Estimates, from a fitted model

For Sr2GaFeGeO7, the room-temperature ML-estimated highest zone-centre phonon frequency is 770 cm⁻¹.
# ML-estimated highest phonon frequency of Pb0.4Si0.04Sn0.36In0.2Te: 2.1 THz
The ML-estimated highest phonon frequency of K2RuCl6 is roughly 330 cm⁻¹.
pretty sure the ML-estimated highest optical phonon frequency of LiBrO3 is 797 wavenumbers
fwiw the ML-estimated highest phonon frequency of LiBr0.63Cl0.37 is 230 cm⁻¹
RT ML-estimated highest phonon frequency of NaNi2IO6: 748 cm⁻¹